Estimates from a network trained on simulations for possibly hypothetical materials (not first-principles results):

When Ca3ZnAl4O10 (space group Pca21) is calculated with ML-r2SCAN, the B/G ratio is 1.86.